W2Ti5 (C2/m) was studied in ML-r2SCAN, where its ε_2 at 2 eV excluding the intraband (Drude) term equals 20.4.
monoclinic intermetallic Y6Ti23 (No. 3) was studied in ML-r2SCAN, where its ε_2 at 2 eV excluding the intraband (Drude) term equals 25.6.
tetragonal intermetallic Sr2IrPt3Cu4 (No. 115) was studied in ML-r2SCAN, where its ε_2 at 2 eV excluding the intraband (Drude) term equals 19.7.
Within ML-r2SCAN, BaAl3 (Pmma) is found to have an ε_2 at 2 eV excluding the intraband (Drude) term of 26.4.
Within ML-r2SCAN, tetragonal nickel zinc silicide NiZn2Si (No. 139) is found to have an ε_2 at 2 eV excluding the intraband (Drude) term of 27.1.
Within ML-r2SCAN, orthorhombic strontium scandium germanide Sr3Sc2Ge3 (No. 63) is found to have an ε_2 at 2 eV excluding the intraband (Drude) term of 15.5.
Within ML-r2SCAN, hexagonal BaCa4MnGaRh (No. 189) is found to have an ε_2 at 2 eV excluding the intraband (Drude) term of 11.0.
cubic intermetallic HfCrZn4 (No. 216) was studied in ML-r2SCAN, where its ε_2 at 2 eV excluding the intraband (Drude) term equals 26.6.
tetragonal intermetallic Zr2Ni9Cu (No. 123) was studied in ML-r2SCAN, where its ε_2 at 2 eV excluding the intraband (Drude) term equals 33.1.
Within ML-r2SCAN, Pd3Zn2Cu (Cmmm) is found to have an ε_2 at 2 eV excluding the intraband (Drude) term of 14.5.
Within ML-r²SCAN+rVV10, rhombohedral intermetallic Ba2ScAl (No. 160) is found to have an ε_2 at 2 eV excluding the intraband (Drude) term of 12.5.
rhombohedral intermetallic ZrSc2IrAu2 (No. 166) was studied in ML-r2SCAN, where its ε_2 at 2 eV excluding the intraband (Drude) term equals 17.5.